Rough figures, taken from calculations and perturbed at random

With approximate HSE06 hybrid DFT, we obtain for diffusion of interstitial titanium in silicon (#227) (diamond-cubic, charge state +1, unpaired electrons: 3) a migration barrier for 3D diffusion of 1.95 eV.
With approximate HSE06 hybrid DFT, we obtain for the complex formed by a carbon atom occupying an oxygen lattice site and an indium atom occupying a gallium lattice site in β-gallium oxide (#12) (remark: C_O–In_Ga(+4) may not be converged) an E$_b$ for (C$_{O}$-In$_{Ga}$)[4+] from C$_{O}$[4+] + In$_{Ga}$[0] (isolated defects minus complex) of -0.15 eV.
Calculations on the complex formed by an iron atom occupying a gallium lattice site and the fluorine interstitial in wurtzite gallium nitride (#186) with approximate HSE06 hybrid DFT (remark: Fe_Ga–F_i can rearrange into a lower defect) yield an E(−/0) - E$_{VBM}$ of 1.05 eV.
With approximate HSE06 hybrid DFT, we obtain for the complex formed by a nitrogen atom occupying an oxygen lattice site and a silicon atom occupying a hafnium lattice site in m-hafnium oxide (remark: some electrons of N_O–Si_Hf(-2) may be the host's own) an E$_b$ for (N$_{O}$-Si$_{Hf}$)[2−] from N$_{O}$[−] + Si$_{Hf}$[−] (isolated defects minus complex) of -0.01 eV.
With approximate HSE06 hybrid DFT, we obtain for the complex formed by a beryllium atom occupying a silicon lattice site and a magnesium atom occupying a silicon lattice site in 4H-silicon carbide an E$_b$ for neutral defects (isolated defects minus complex) of 0.64 eV.
Calculations on the complex formed by a beryllium vacancy defect and an oxygen vacancy defect in wurtzite beryllium oxide with approximate HSE06 hybrid DFT yield an E$_b$ for (Vac$_{Be}$-Vac$_{O}$)[0] from Vac$_{Be}$[2−] + Vac$_{O}$[2+] (isolated defects minus complex) of 3.5 eV.
Calculations on the complex formed by a lanthanum atom occupying an aluminum lattice site and an aluminum vacancy defect in sapphire (alumina) with approximate HSE06 hybrid DFT (remark: La_Al–v_Al(+2) can rearrange into a lower defect; the host may rearrange around La_Al–v_Al(+2); La_Al–v_Al(0) can rearrange into a lower defect; the host may rearrange around La_Al–v_Al(0); La_Al–v_Al can rearrange into a lower defect) yield an E(0/2+) - E$_{VBM}$ of 0.76 eV.
Calculations on Zn migration by the vacancy mechanism in AlAs (F-43m) (zinc-blende, on Al's site, paired with a vacancy of Al, charge -4) with approximate HSE06 hybrid DFT (remark: The guest and the vacancy have formal charges of one sign, so they may repel, and be kept together only by the definition) yield a migration barrier for 3D diffusion of 1.5 eV.
Calculations on diffusion of interstitial chromium in silicon nitride (#176) (β-phase, charge state +2, unpaired electrons: 4) with approximate r2SCAN meta-GGA yield a migration energy (E$_m$) parallel to [0 0 1] of 0.14 eV.
Calculations on the complex formed by an arsenic vacancy defect and a gallium vacancy defect in cubic gallium arsenide with approximate HSE06 hybrid DFT (remark: v_As can rearrange into a lower defect; v_Ga can rearrange into a lower defect) yield an E$_b$ for (Vac$_{As}$-Vac$_{Ga}$)[+] from Vac$_{As}$[+] + Vac$_{Ga}$[0] (isolated defects minus complex) of 1.79 eV.
Calculations on the complex formed by a carbon atom occupying an oxygen lattice site and a hafnium atom occupying an indium lattice site in cubic indium oxide with approximate HSE06 hybrid DFT (remark: C_O–Hf_In(+2) has rearranged away from the named sites) yield an E$_b$ for (C$_{O}$-Hf$_{In}$)[2+] from C$_{O}$[2+] + Hf$_{In}$[+] + e⁻ (isolated defects minus complex) of -0.52 eV.
Calculations on the complex formed by a magnesium atom occupying a hafnium lattice site and a magnesium atom occupying a hafnium lattice site in ordered Hf$_{0.5}$Zr$_{0.5}$O$_2$ (#7) (alloy with ordered site occupancy) with approximate HSE06 hybrid DFT (remark: the host may rearrange around Mg_Hf–Mg_Hf(0); the host may rearrange around Mg_Hf(0)) yield an E$_b$ for (Mg$_{Hf}$-Mg$_{Hf}$)[0] from Mg$_{Hf}$[0] + Mg$_{Hf}$[0] (isolated defects minus complex) of 2.05 eV.